A machine-learned model estimated all of the following values to approximate the stated functional; they are not calculations or measurements. Some random noise has been added.

We consider an overlayer of TiN(001) on Mo-terminated Mo$_2$B(001) (CuAl2 type) with 12.3 atoms of Ti per square nanometre at the buried interface (remark: not checked against measurements), for which the estimated r2SCAN film-substrate work of separation (including relaxation, with the impurity remaining on the surface where it is more stable) is 2.58 J m-2.
The estimated HSE06 prediction for the binding energy (positive if they attract) (between neutral defects) of N on Ge's site next to Y on Ge's site in diamond-cubic Ge (Fd-3m) is 2.9 eV.
The short answer is that the estimated HSE06 E_bind (isolated defects minus complex) for neutral pair from neutral constituents for W_i–Zn_i in anatase (titanium dioxide) is -0.10 eV.
At the estimated r2SCAN level, the segregation energy for the Na interstitial placed at the Mo (bcc)-on-SiGe(110) interface (remark: an idealized interface) is -1.7 eV.
With the estimated HSE06 functional, the total binding energy (fully separated minus clustered, neutral charge states throughout) for the dopant-decorated vacancy In3BiV in Si-I works out to about 6.8 eV.
The separation energy per unit area (after relaxation, impurity kept on the side that minimizes the energy) that estimated r2SCAN+rVV10 assigns to an interface holding F at a coverage of 0.92 ML between Ag(111) and Zr-terminated CaZrO$_3$(010) (orthorhombic perovskite type) (remark: this method failed a lab check: a work of adhesion's change between two substrates) is about 1.5 J m-2.
The estimated HSE06 number for the binding energy Eb (> 0 is attractive) for neutral pair from neutral constituents of P on O's site next to interstitial Co in Si2N2O (Cmc21) is 4.8 eV.
